Estimated by a model fitted to DFT

alpha-quartz SiO₂ (space group P3₂21, trigonal), complex formed by Li in an interstitial position and F in an interstitial position (Liᵢ–Fᵢ)
functional: ML-estimated HSE06
remark: shallow levels aren't counted
E(0/2-) - E_VBM: 7.61 eV

3C-SiC, diffusion of Si-site Mn via Si vacancies, q=-1
functional: ML-estimated r2SCAN
migration barrier: 4.56 eV